FeZn₂₆C₂₇ (F4̄3m) by ML-r2SCAN → E(lowest non-FM order) − E(FM) -3 meV per magnetic atom